Estimates for ideal, clean interfaces

rhombohedral Bi(0001)/zircon-type CaCrO$_4$(110) interface | ML-predicted r²SCAN+rVV10 (remark: this method failed a lab check: work of separation) | ideal work of separation: 0.31 J m-2
cubic LuPd(110)/fcc Pt(110) interface | ML-predicted r²SCAN+rVV10 | ideal work of separation: 4.76 J m-2
tetragonal NbP(001)/tetragonal MgF$_2$(101) interface | ML-predicted r²SCAN+rVV10 (remark: this method failed a lab check: work of separation) | ideal work of separation: 1 J m-2
Ce(111) on Fe2P-type Pd$_2$Si(10−11) | ML-predicted r²SCAN+rVV10 (remark: this method has passed no lab check, and failed one on pairs that react) | ideal work of separation: 3.05 J m-2